* melt-quenched amorphous 73.4MgO-26.6Ga2O3 (mol%): ML-r²SCAN+rVV10 (remark: a learned potential made the glass) volumetric mass density 4.0 g/cm³
* Ni1 Pd2 Si2 [C2/m], (001) facet: ML-r2SCAN work function 4.6 eV
* Sr3Mn2O6 [R-3c], (11-20) surface, from the bulk band edges: ML-r²SCAN+U ionization energy 3.1 eV
* Nb1 Sb2 Si2 Zr1 [P4mm]: ML-r2SCAN estimated energy gap 0.0 eV
* melt-quenched amorphous Ge26Sn21Ga16Te37: ML-r²SCAN+rVV10 (remark: a learned potential made the glass) volumetric mass density 5.6 g/cm³
* Zn(0001)/TiO2(100) (rutile type): ML-r²SCAN+rVV10 (remark: this method failed a lab check) ideal work of separation (W_sep) 0.5 J m⁻²
* BaMgZn2F8 [P-1], at 300 K: ML-r2SCAN phonon thermal conductivity of the isotopically pure crystal 1.4 W/mK
* melt-quenched amorphous Si0.73B0.14Sr0.13O1.309N0.327: ML-r²SCAN with HSE06's shift (remark: a learned potential made the glass; this method failed a lab check) estimated optical band gap (Tauc) 5.7 eV
* Tl4In3AlS8 [P4/nbm], at 300 K: ML-r²SCAN+rVV10 phonon thermal conductivity of the isotopically pure crystal 0.6 W/mK
* Ag2 Hg1 S4 Si1 [Pmn2_1], (010) facet: ML-r²SCAN+rVV10 ionization energy 5.7 eV
* amorphous S56Y36Al8 oxide: an ML model of a learned potential volumetric mass density 3.6 g/cm³
* MgP2 [P41212]: ML-r²SCAN+rVV10 ΔHf -0.4 eV/atom